## ZrOs/Ge(001) contact
ML-r2SCAN results
interface energy per unit area: 0.74 J m-2